ML estimates.

Within ML-r²SCAN, Mg3ZrScH8N7 in Cm is found to have a Frohlich constant for electrons of 2.77. MgTiAg₂ in Fm-3m, #225 was studied in ML-r²SCAN, where its absorption cross section per unit volume of a small sphere in water from 400 to 700 nm equals 20.6 μm²/μm³. H in an interstitial position (Hᵢ) in Bi₇Ta₃O₁₈ in P1, #1 (in the growth that favours it most) was studied in ML-r2SCAN with HSE06 band edges (remark: further charges may be stable), where its formation energy at the VBM for charge state -1 equals 4.07 eV. TbRhCu in I4mm, #107 was studied in ML-r²SCAN, where its Debye temperature TD equals 239 K.